{"compound": "orthorhombic Co₃LaB", "space_group": "Imma", "system": "diffusion of interstitial Co, path: the easiest", "method": "ML-r2SCAN on a learned potential's paths", "E_mig [eV]": 0.6}
{"compound": "TiGa2SnPd10S6", "space_group": "Pm", "system": "S migration by the interstitial mechanism, path: the easiest", "method": "ML-r2SCAN on a learned potential's paths", "E_mig [eV]": 0.7}
{"compound": "cubic PtNa₂", "space_group": "Pn3̄m", "system": "diffusion of interstitial Pt, path: the easiest", "method": "ML-r2SCAN on a learned potential's paths", "E_mig [eV]": 0.7}
{"compound": "orthorhombic TiTeAs", "space_group": "Pnma", "system": "diffusion of interstitial Te, path: the easiest", "method": "ML-r2SCAN on a learned potential's paths", "E_mig [eV]": 0.2}
{"compound": "orthorhombic dibismuth triselenide", "space_group": "Amm2", "system": "diffusion of interstitial Se, path: the easiest", "method": "ML-r2SCAN+rVV10 on a learned potential's paths", "E_mig [eV]": 0.5}
{"compound": "orthorhombic BiSnRb", "space_group": "C222₁", "system": "diffusion of interstitial Rb, ion charge: 1, path: the easiest", "method": "ML-r2SCAN+rVV10 on a learned potential's paths", "E_mig [eV]": 0.1}
{"compound": "cubic calcium monoselenide", "space_group": "Fm3̄m", "system": "diffusion of interstitial Ca, ion charge: 2, path: the easiest", "method": "ML-HSE06 on a learned potential's paths", "E_mig [eV]": 0.9}
{"compound": "orthorhombic lead(II) zirconate", "space_group": "Amm2", "system": "V_{Pb} migration, ion charge: 2, path: the easiest", "method": "ML-r2SCAN on a learned potential's paths", "E_mig [eV]": 3.0}
{"compound": "orthorhombic Al₂RaO₄", "space_group": "Pnma", "system": "V_{O} migration, ion charge: -2, path: the easiest", "method": "ML-r2SCAN on a learned potential's paths", "E_mig [eV]": 0.5}
{"compound": "orthorhombic Sn₂Sr₅As₆", "space_group": "Pbam", "system": "V_{Sr} migration, ion charge: 2, path: the easiest", "method": "ML-r2SCAN+rVV10 on a learned potential's paths", "E_mig [eV]": 0.7}
{"compound": "tetragonal Lu₃LaSi₁₂Sb₂₀", "space_group": "I4̄m2", "system": "V_{La} migration, ion charge: 3, path: the easiest", "method": "ML-r2SCAN on a learned potential's paths", "E_mig [eV]": 2.8}
{"compound": "monoclinic SnRbFrO₃", "space_group": "C2/c", "system": "V_{Sn} migration, ion charge: 3, path: the easiest", "method": "ML-HSE06 on a learned potential's paths", "E_mig [eV]": 1.3}
{"compound": "LuSbSe3", "space_group": "C2/c", "system": "Se migration by the vacancy mechanism, charge: 2, path: the easiest", "method": "ML-r2SCAN+rVV10 on a learned potential's paths", "E_mig [eV]": 1.1}
{"compound": "orthorhombic CaBiO₄B", "space_group": "Pnma", "system": "diffusion of interstitial Ca, ion charge: 2, path: the easiest", "method": "ML-r2SCAN on a learned potential's paths", "E_mig [eV]": 0.4}
{"compound": "orthorhombic CoTe₂O₅", "space_group": "Pnma", "system": "V_{Co} migration, ion charge: 2, path: the easiest", "method": "ML-r2SCAN on a learned potential's paths", "E_mig [eV]": 1.1}
{"compound": "trigonal W₂Ni₃Ba₃O₁₂", "space_group": "P3₂21", "system": "V_{O} migration, ion charge: -2, path: the easiest", "method": "ML-HSE06 on a learned potential's paths", "E_mig [eV]": 0.9}